According to ML-DFT-r2SCAN, orthorhombic ONiZn (Pnma, no. 62) has an imaginary part of the interband dielectric function at 0.75 eV of 15.0.
At the ML-DFT-r2SCAN level, tetragonal Sc2Fe3Co12Pt11 (I4/mmm, no. 139) shows an imaginary part of the interband dielectric function at 0.75 eV of 62.
According to ML-DFT-r2SCAN, TaTe (Fm-3m) has an imaginary part of the interband dielectric function at 0.75 eV of 14.4.
According to ML-DFT-r2SCAN, monoclinic Au8Ga2Ge (C2/m, no. 12) has an imaginary part of the interband dielectric function at 0.75 eV of 83.